- In2PtSi (P63/mmc, hexagonal), (0001) slab: ML-RPBE H adsorption energy (RPBE) 0.11 eV
- MgNi5Al4 (P4/mmm, tetragonal), (101) slab: ML-r2SCAN E_ads of NH3 (r2SCAN) -0.94 eV
- Ce2Zn3 (Fdd2, orthorhombic), (331) slab: ML-RPBE H adsorption energy (RPBE) -0.56 eV
- Ti2FeB2 (P4/mbm, tetragonal), (201) slab: an ML model of the study of adsorption in HSE06 (starting from r2SCAN's structures) energy of carbon adsorption with the Heyd–Scuseria–Ernzerhof (HSE06) functional 1.17 eV
- Ru7RhGe12 (P21212, orthorhombic), (011) slab: ML-r2SCAN E_ads(H) from r2SCAN -0.37 eV
- BiInSe3 (Pnma, orthorhombic), (010) slab: an ML model of the study of adsorption in HSE06+D4 (starting from r2SCAN's structures) CO adsorption energy (HSE06+D4) -0.27 eV
- RhGa2 (Fddd), (111) surface: ML-RPBE O adsorption energy (RPBE) 0.38 eV
- Ca2Ge2Si (C2/m, monoclinic), (10-1) slab: an ML model of the study of adsorption in HSE06 (starting from r2SCAN's structures) OH adsorption energy (HSE06) -1.18 eV